Machine-learning estimates, not calculations

Within ML-predicted r2SCAN+rVV10, Pm-3m HfIr3(100) on I41md NbP(103) is found to have a work of separation of 4.72 J/m².
P63/mmc Hf(0001) on R-3c Ni3C(10-14) was studied in ML-predicted r2SCAN+rVV10, where its work of separation equals 4.84 J/m².
MnPd(110) [P4/mmm] on top of YGa$_2$(0001) [P6/mmm] was studied in ML-predicted r2SCAN+rVV10, where its work of separation equals 2.94 J/m².
Within ML-predicted r2SCAN+rVV10, HfN(100) [Fm-3m] on top of W$_2$C(010) [Pbcn] is found to have a work of separation of 3.54 J/m².
Within ML-predicted r2SCAN+rVV10, YH$_2$(111) [Fm-3m] on top of TiC(100) [Fm-3m] is found to have a work of separation of 2.16 J/m².
BaMoO$_4$(112) [I4$_1$/a] on top of CdCN$_2$(11-20) [R-3m] was studied in ML-predicted r2SCAN+rVV10, where its work of separation equals 0.74 J/m².
Pbcn W2C(010) on Fm-3m Au(111) was studied in ML-predicted r2SCAN+rVV10, where its work of separation equals 3.26 J/m².
HfW$_2$(111) [Fd-3m] on top of CuCl(110) [F-43m] was studied in ML-predicted r2SCAN+rVV10 (remark: this method failed a lab check: work of separation), where its work of separation equals 2.6 J/m².